Predictions of a model fitted to DFT for known or invented materials

When Ba₂CuO₄ [P4₃32] is calculated with ML-DFT (r2SCAN), the intrinsic resistivity at 300 K is 94 micro-ohm cm. We ran ML-r²SCAN+rVV10 with HSE06 band edges on the AlInAs₂(100) [P4̄m2] [zincblende (110)]/SrCO₃(001) [Pnma] heterojunction and found that its valence band offset E_v(AlInAs₂) − E_v(SrCO₃) is 2.79 eV. When a dilute Ti solute in Nb [Im-3m] is calculated with ML-DFT (r2SCAN), the solution energy referenced to the solute's elemental chemical potential is 0.20 eV. When Pd₂₀Te₇(011̄2) [R3̄] grown on AuSn(101̄1) [P6₃/mmc], lattice match 3 is calculated with ML-r²SCAN+rVV10 (remark: this method failed a lab check), the interfacial work of separation is 2.05 J m⁻². We ran ML-r²SCAN+rVV10 on NbN(101̄0) [P6̄m2] grown on InAs(110) [F4̄3m], lattice match 2 (remark: this method failed a lab check) and found that its interfacial work of separation is 0.59 J m⁻². When Hf₃Si/a-HfO₂ is calculated with ML-DFT (r2SCAN) (remark: a learned potential made the glass), the unrelaxed work of separation is 3.50 J m⁻². We ran ML-DFT (r2SCAN) on Pt₅Ag [Cmmm] and found that its K_0 is 237 GPa. When AlAs/InAs0.125P0.875 on GaAs(001) is calculated with ML-HSE06+SOC (remark: this method failed a lab check), the conduction band offset E_c(InAs₀.₁₂₅P₀.₈₇₅) − E_c(AlAs) is -0.35 eV. When Ti3AlC2 on AlGaSb2(110) is calculated with ML-r²SCAN with HSE06 band edges (remark: this method failed a lab check), the n-type Schottky barrier is 0.35 eV. We ran ML-DFT (r2SCAN) on Na₃In₂As₃ [Cmcm] and found that its electron effective mass m* is 0.111 m₀. We ran ML-r²SCAN+rVV10, quasi-harmonic to first order on Zr₆AsS₄ [C2/m] and found that its r2SCAN-calculated average linear thermal expansivity at T = 300 K is 8.9 ppm/°C. We ran ML-r²SCAN+rVV10 on Fm-3m SrF2(110) on P63/mmc BaAgSb(0001) (remark: this method failed a lab check) and found that its interfacial work of separation is 0.59 J m⁻². When the (001) surface of BaGeSn [C2/m] is calculated with ML-DFT (r2SCAN), the WF is 2.93 eV. When amorphous Ti₁₄.₃Sr₁₃.₅Mg₉Ge₄.₁O₅₉.₂ is calculated with ML-DFT (r2SCAN) (remark: a learned potential made the glass), the predicted energy gap including band tails is 3.58 eV. When N on Se's site in MgZn3Se4 [P-43m] is calculated with an ML model of the study of a defect (r²SCAN, against HSE06's band edges) (remark: further charges may be stable), the energy of formation of the defect with the Fermi energy at the gap centre, in the growth limit that favours it is 1.68 eV. We ran ML-DFT (r2SCAN) on largely disordered Hf₃Cu/a-HfO₂ (remark: a learned potential made the glass) and found that its unrelaxed work of separation is 4.03 J m⁻². We ran ML-DFT (r2SCAN) on YRh5 on Si(001), with segregated C and found that its interface energy is -2.50 J m⁻². We ran ML-hybrid DFT (HSE06) on Sc7Au2Se2 [Imm2] and found that its predicted band-gap energy is 0.00 eV. When Mg₂EuGeS₄ [I4̄2m] is calculated with ML-hybrid DFT (HSE06), the ε_inf is 5.42. We ran ML-r²SCAN+rVV10 on C9H10NO9Tb [P-1] (remark: 4f levels left out) and found that its predicted band-gap energy is 3.11 eV. We ran ML-DFT (r2SCAN) on CaNd₂Ga₂O₇ [Cmc2₁] and found that its ε_inf is 4.09. We ran an ML model of a dielectric-dependent hybrid+SOC on the K₀.₅Ag₀.₅Nb₀.₇₅Sb₀.₂₅O₃–Sr₀.₅Ca₀.₅Sn₀.₂₅Ti₀.₇₅O₃ heterointerface, pseudomorphic on BInO₃(001) (remark: this method failed a lab check) and found that its conduction band offset E_c(Sr₀.₅Ca₀.₅Sn₀.₂₅Ti₀.₇₅O₃) − E_c(K₀.₅Ag₀.₅Nb₀.₇₅Sb₀.₂₅O₃) is 0.72 eV. When Mo(110) [Im3̄m] grown on Ga₇Te₁₀(011̄2) [R32] is calculated with ML-r²SCAN+rVV10 (remark: this method failed a lab check), the interfacial work of separation is 2.28 J m⁻². When amorphous germanium-selenium-sulfur (14 at.% Ge, 43 at.% Se and 43 at.% S) is calculated with ML-r²SCAN+rVV10 (remark: a learned potential made the glass), the formation energy per atom is -0.04 eV per atom. We ran ML-HSE06+SOC on the InP–In₀.₄₃₇₅Al₀.₁₈₇₅Ga₀.₃₇₅As₀.₃₇₅P₀.₆₂₅ heterointerface, pseudomorphic on InP(001) (remark: this method failed a lab check) and found that its valence band offset E_v(InP) − E_v(In₀.₄₃₇₅Al₀.₁₈₇₅Ga₀.₃₇₅As₀.₃₇₅P₀.₆₂₅) is -0.22 eV. When amorphous tungsten-antimony-tellurium (19 at.% W, 54 at.% Sb and 27 at.% Te) is calculated with ML-r²SCAN+rVV10 (remark: a learned potential made the glass), the modulus of elasticity is 37.5 GPa. We ran an ML model of a learned potential on amorphous germanium-silicon-arsenic-sulfur (14 at.% Ge, 20 at.% Si, 13 at.% As and 53 at.% S) and found that its density is 2.41 g/cm^3. We ran ML-HSE06+SOC on InAs/In0.0625Ga0.9375As0.125Sb0.875 on GaAs0.258Sb0.742(001) (remark: this method failed a lab check) and found that its conduction band offset E_c(In₀.₀₆₂₅Ga₀.₉₃₇₅As₀.₁₂₅Sb₀.₈₇₅) − E_c(InAs) is 0.79 eV. When the KTaO₃ (011̄8) surface [R3̄c] is calculated with ML-DFT (r2SCAN), the surface energy per unit area is 1.01 J m⁻². We ran ML-DFT (r2SCAN) on a Rh₂Sb/GaSb(001) Schottky junction and found that its interface energy is 0.30 J m⁻². We ran ML-DFT (r2SCAN) on the ordered Mg₀.₂₅Hg₀.₇₅Se (102) surface [I4̄2m] (from the bulk band edges) and found that its ionisation energy is 5.76 eV.